This document contains no calculations or measurements, only machine-learned estimates of what each named method would give. Some random noise has been added.

For the relaxed film-substrate work of separation for an overlayer of Cr(110) on NbN(001) (rock salt structure) with a sheet density of 6.9e14 B atoms per cm² at the buried interface (remark: this method has passed no lab check, and failed one on pairs that react), the ML-estimated r2SCAN+rVV10 value is about 3.6 J/m^2.
What does ML-estimated r2SCAN+rVV10 give for the relaxed work of separation (cost per unit area of detaching the film, with the impurity on the more favourable face) of CoAl(110) in contact with B-terminated ScB2(0001) (aluminium diboride structure) across an interface containing 1.3e15 S atoms per square centimetre (remark: this method has passed no lab check, and failed one on pairs that react)? 1.3 J/m^2.
As for In(101) bonded to TiSi(210) (FeB structure) with Cr at a coverage of 0.40 ML in between (remark: this method has passed no lab check, and failed one on pairs that react), the relaxed separation work with ML-estimated r2SCAN+rVV10 comes out at about 2.1 J/m^2.
As for a film of Ba(110) on TaN-terminated Ta2N(10-11) (ε-Fe2N structure) with F at 6.3 atoms per nm² at the interface (remark: not checked against measurements), the work of adhesion (energy per area to part the interface into relaxed surfaces, leaving the impurity where the energy is lower) with ML-estimated r²SCAN comes out at 1.2 J/m^2.
Using ML-estimated r²SCAN, we find that the relaxed separation work for V-terminated V3Si(111) (A15 structure) covered first with a sheet density of 6.6e14 N atoms per cm² and then with Zn(0001) (remark: not checked against measurements) is 1.34 J/m^2.
Note that the ML-estimated r2SCAN+rVV10 relaxed interfacial work of separation for the Zn(0001)/SrMoO4(001) (scheelite structure) interface after the addition of 6.9 atoms of B per square nanometre (remark: this method failed a lab check: a work of adhesion's change between two substrates) is 0.5 J/m^2.
The entry for a layer of Ru(0001) on a substrate of B-terminated ZrB2(0001) (aluminium diboride structure) with B at 0.54 monolayer coverage sandwiched between them (remark: this method has passed no lab check, and failed one on pairs that react) records the ML-estimated r2SCAN+rVV10 relaxed work of separation (cost per unit area of detaching the film, with the impurity on the more favourable face) as 4.6 J/m^2.
Within ML-estimated r2SCAN+rVV10, the interfacial work of separation for the Mg(0001)/B-terminated ScB2(11-21) (aluminium diboride structure) junction incorporating Cl at 2/3 monolayer coverage (remark: this method has passed no lab check, and failed one on pairs that react) comes to 2.2 J/m^2.
For the relaxed work of adhesion of W(110) on ZnO(10-10) (wurtzite structure) with N at 0.43 monolayer coverage between them (remark: this method failed a lab check: a work of adhesion's change between two substrates), ML-estimated r2SCAN+rVV10 yields 1.6 J/m^2.
[ML-estimated r2SCAN+rVV10] The work of adhesion (energy per area to part the interface into relaxed surfaces, leaving the impurity where the energy is lower) for a layer of Os(0001) on a substrate of Ga2O3(100) (β-gallia structure) with Si at a dose of 1.3e15 cm^-2 sandwiched between them (remark: this method failed a lab check: a work of adhesion's change between two substrates) is about 0.5 J/m^2.
The value we adopt for the ML-estimated r²SCAN relaxed work of adhesion of the La(111)/Ti2N(101) (anti-rutile structure) interface with an amount of N equivalent to 1.33 ML (remark: not checked against measurements) is 2.6 J/m^2.
At the ML-estimated r2SCAN+rVV10 level, the relaxed film-substrate work of separation for Y(0001) in contact with Ta-terminated Ta2B(001) (CuAl2 structure) across an interface containing 1.3e15 H atoms per square centimetre (remark: this method has passed no lab check, and failed one on pairs that react) is 2.3 J/m^2.
The ML-estimated r2SCAN+rVV10 functional places the relaxed work of separation (impurity left on the energetically preferred surface) for the Bi(0001)/Ga2O3(100) (β-gallia structure) junction incorporating an amount of Ti equivalent to 2.33 ML (remark: this method failed a lab check: a work of adhesion's change between two substrates) at about 1.1 J/m^2.
With the ML-estimated r2SCAN+rVV10 functional, the relaxed work of separation (cost per unit area of detaching the film, with the impurity on the more favourable face) for WO3(010) (monoclinic tungsten trioxide structure) coated with Re(0001), with H at a coverage of 1/3 ML at the boundary (remark: this method failed a lab check: a work of adhesion's change between two substrates) works out to 0.82 J/m^2.
For the interfacial work of separation (both surfaces relaxed, impurity retained by the one that binds it more strongly) for Pb(111)/ZrO2(-111) (baddeleyite structure) with Cl at an areal density of 6.8 nm^-2 between film and substrate (remark: this method failed a lab check: a work of adhesion's change between two substrates), the ML-estimated r2SCAN+rVV10 value is about 0.99 J/m^2.
The ML-estimated r2SCAN+rVV10 film-substrate work of separation (including relaxation, with the impurity remaining on the surface where it is more stable) for Ag(001) on ZrN(001) (rock salt structure) with 11.5 atoms/nm² of Zr where the two meet (remark: this method has passed no lab check, and failed one on pairs that react) is about 2.5 J/m^2.
The value we adopt for the ML-estimated r2SCAN+rVV10 relaxed work of separation (cost per unit area of detaching the film, with the impurity on the more favourable face) of Pd(001) in contact with TaN-terminated TaN(10-11) (tungsten carbide structure) across an interface containing 3.3e14 atoms/cm² of O (remark: this method has passed no lab check, and failed one on pairs that react) is about 2.1 J/m^2.
